Q: What does ML-r2SCAN give for a neutral N-site vacancy (VN) in LuHfN₂ [R3̄m] (μ_N at the N-rich limit)?
A: The formation energy is 4.50 eV.

Task: estimate the ML-r2SCAN result for a neutral Ta-site vacancy (VTa) in TaNbFe₄Os₄ [P1] (μ_Ta at the Ta-rich limit).
Answer: formation energy 3.32 eV

Q: What does ML-r²SCAN+rVV10 give for a neutral P-site vacancy (VP) in Fr₃SiP₃S₁₁ [P6₃/m] (μ_P at the P-rich limit)?
A: The formation energy is 2.68 eV.

Task: estimate the ML-r2SCAN result for a neutral O-site vacancy (VO) in Cu₃Al₂(SeO₃)₆ [P2₁/c] (μ_O at the O-rich limit).
Answer: formation energy 2.24 eV

Q: What does ML-r²SCAN+rVV10 give for a neutral P-site vacancy (VP) in In₃GaAsP₃S₁₆ [R3m] (μ_P at the P-rich limit)?
A: The formation energy is 2.56 eV.

Task: estimate the ML-r2SCAN result for a neutral Ce-site vacancy (VCe) in CeNp₃Sb₈Te₂Se₆ [Pmmn] (μ_Ce at the Ce-rich limit).
Answer: formation energy 5.06 eV

Task: estimate the ML-r2SCAN result for a neutral N vacancy in NaSmGa3N7 [Pna21] (N-rich).
Answer: formation energy 0.96 eV

Q: What does ML-r2SCAN give for a neutral Ru-site vacancy (VRu) in Ru₅Ir₇ [Cmmm] (μ_Ru at the Ru-rich limit)?
A: The formation energy is 2.14 eV.

Q: What does ML-r2SCAN give for a neutral N vacancy in ScZn4C2N [R3m] (N-rich)?
A: The formation energy is 2.19 eV.

Q: What does ML-r2SCAN give for a neutral N-site vacancy (VN) in RbHf₇N₈ [P3̄m1] (μ_N at the N-rich limit)?
A: The formation energy is 3.69 eV.

Q: What does ML-r2SCAN give for a neutral Y vacancy in CaY7Ag2OSi6Te3 [R3m] (Y-rich)?
A: The formation energy is 3.93 eV.

Task: estimate the ML-r2SCAN result for a neutral Au-site vacancy (VAu) in RhAu₂ [P4/mmm] (μ_Au at the Au-rich limit).
Answer: formation energy 0.76 eV

Task: estimate the ML-r²SCAN+rVV10 result for a neutral Li-site vacancy (VLi) in Li₂S₃ [Fdd2] (μ_Li at the Li-rich limit).
Answer: formation energy 3.01 eV

Q: What does ML-r2SCAN give for a neutral Pd-site vacancy (VPd) in MgZr₆Cu₂Pd₂Pt [I4̄2m] (μ_Pd at the Pd-rich limit)?
A: The formation energy is 2.58 eV.

Q: What does ML-r2SCAN give for a neutral K vacancy in CsKMg2H2F4 [I4/mmm] (K-rich)?
A: The formation energy is 4.50 eV.

Task: estimate the ML-HSE06 result for a neutral O vacancy in Ag2HfTeO6 [R-3] (O-rich).
Answer: formation energy 2.89 eV